1. La$_{2}$Al$_{9}$Zn$_{3}$SnC$_{6}$ in Fmmm: ML-r2SCAN meta-GGA bulk over shear modulus 1.60
2. Sr$_{3}$Mg$_{2}$Zn$_{4}$ in C2/m: ML-r2SCAN meta-GGA permittivity at 633 nm (ε2) 9.2
3. Cu$_{3}$SnTe$_{4}$ in Imm2: ML-r²SCAN+rVV10 Young's modulus 53 GPa
4. SrZnAsF in P4/nmm, As-on-F antisite (As$_\text{F}$), at the allowed chemical potentials that minimize its formation energy: ML-r²SCAN with HSE06 band edges (remark: further charges may be stable) formation energy with Fermi level at valence band top (charge +2) 2.83 eV
5. Pd5Pt5Cu2 in C2/m: ML-r2SCAN meta-GGA interband ε2 (2 eV) 19.3
6. La2SbZn2 in C2/m: ML-r2SCAN meta-GGA reflectance (650 nm) 46.3 %
7. ZrCl$_{2}$F$_{10}$ in P2$_{1}$/c: ML-r²SCAN and r²SCAN+rVV10 ionic permittivity 3.55
8. CsYbS$_{2}$ in P6$_{3}$/mmc: ML-HSE06 hybrid DFT estimated band gap with spin-orbit coupling 2.00 eV